# Estimates from a network trained on simulations (not simulated directly)

| Crystal | Space group | Theory | Estimated band gap [eV] |
|---|---|---|---|
| YSbO4 | C2/c | ML-DFT-HSE06 | 4.3 |
| SbRu2Si2 | P6_3mc | ML-DFT-HSE06 | 0.0 |
| Ti3Cu4P4 | Pm | ML-DFT-HSE06 | 0.0 |
| AgBi3O2(PO4)2 | P1 | ML-DFT-HSE06 | 3.7 |